Surrogate-model predictions

Crystal, Method, Remark, Work of separation [J/m^2]
film of C2/m TaSb2(001) on R-3c TeO3(10-11), ML-estimated r²SCAN+rVV10, this method failed a lab check: work of separation, 5.57
Sr(001) coating on rock salt-structured KBr(110), ML-estimated r²SCAN+rVV10, this method failed a lab check: a work of adhesion's change between two substrates, 0.29
film of Cmcm Pd3Te2(010) on Pm-3m PbTiO3(100), ML-estimated r²SCAN+rVV10, this method failed a lab check: work of separation, 1.02
film of P21/c MoO2(10-1) on I4/mmm TiAl3(112), ML-estimated r²SCAN+rVV10, -, 2.69
Sr(111) coating on Si3N4(10−10) (β-silicon nitride type), ML-estimated r²SCAN+rVV10, this method failed its lab check, 1.42
P212121 As2O5(100) on I-42m Cu2HgSiTe4(001), ML-estimated r²SCAN+rVV10, -, 1.31
film of I4/mcm Hf2Si(001) on Pm-3m YMg(111), ML-estimated r²SCAN+rVV10, -, 2.64
Be(0001) coating on Al-terminated 211 MAX-structured Nb2AlC(0001), ML-estimated r²SCAN+rVV10, "this method has passed no lab check, and failed one on pairs that react", 2.75
film of P-6m2 WC(11-20) on Fm-3m Cs2TeBr6(111), ML-estimated r²SCAN+rVV10, this method failed a lab check: work of separation, 1.09
film of F-43m ScPtSb(110) on C2/c SrAl4O7(001), ML-estimated r²SCAN+rVV10, -, 1.73
film of C2/c Cu6Sn5(110) on Cmcm Hf3AlN(001), ML-estimated r²SCAN+rVV10, -, 2.66
film of Fm-3m ZrN(100) on Pm-3m RbCaF3(110), ML-estimated r²SCAN+rVV10, this method failed a lab check: work of separation, 0.89
Cmcm TiSi2(010) on Cmc21 Ge2ON2(110), ML-estimated r²SCAN+rVV10, this method failed a lab check: work of separation, 2.34
P63/mmc Ru(10-10) on Fdd2 Y3Ge5(001), ML-estimated r²SCAN+rVV10, -, 4.03
film of I41md NbAs(001) on Cmcm ZrGe2(010), ML-estimated r²SCAN+rVV10, -, 4.4
P63mc MoN(10-10) on P6/mmm NbAu2(11-20), ML-estimated r²SCAN+rVV10, -, 3.39